Estimates for ideal, clean interfaces

Task: estimate the ML-estimated r²SCAN+rVV10 result for ZnGeN2 (100) covered by NiGe (011) (remark: this method failed a lab check: work of separation).
Answer: work of separation 2.44 J/m²

Task: estimate the ML-estimated r²SCAN+rVV10 result for YVO4 (100) covered by Ba2ZnAs2 (010).
Answer: work of separation 0.71 J/m²

Task: estimate the ML-estimated r²SCAN+rVV10 result for a Ta (110) coating on C-terminated W2C (110) (ζ-Fe2N structure) (remark: this method has passed no lab check, and failed one on pairs that react).
Answer: work of separation 4.69 J/m²

Task: estimate the ML-estimated r²SCAN+rVV10 result for Rb2PtC2 (10-10) covered by Ti5Al2C3 (0001) (remark: this method failed a lab check: work of separation).
Answer: work of separation 0.39 J/m²

Q: What does ML-estimated r²SCAN+rVV10 give for LaS (100) covered by Cu3Au (100)?
A: The work of separation is 1.76 J/m².

Task: estimate the ML-estimated r²SCAN+rVV10 result for Li2Se (111) covered by Ta2Ni (110) (remark: this method failed a lab check: work of separation).
Answer: work of separation 1.43 J/m²

Task: estimate the ML-estimated r²SCAN+rVV10 result for I-42d ZnGeP2(100) on Fm-3m LiBr(100).
Answer: work of separation 0.35 J/m²

Task: estimate the ML-estimated r²SCAN+rVV10 result for Ag (110) covered by Nb3S4 (10-10).
Answer: work of separation 1.41 J/m²

Q: What does ML-estimated r²SCAN+rVV10 give for P63/mmc Zr(10-11) on P6/mmm TiB2(10-12)?
A: The work of separation is 5.48 J/m².

Task: estimate the ML-estimated r²SCAN+rVV10 result for Li(110) on K-ended KMgF3(001) (cubic perovskite structure) (remark: this method failed a lab check: a work of adhesion's change between two substrates).
Answer: work of separation 0.48 J/m²

Q: What does ML-estimated r²SCAN+rVV10 give for ScCl3 (0001) covered by ScNiBi (110)?
A: The work of separation is 0.31 J/m².

Task: estimate the ML-estimated r²SCAN+rVV10 result for monoclinic MoO2 (100) covered by SrSn (010).
Answer: work of separation 1.35 J/m²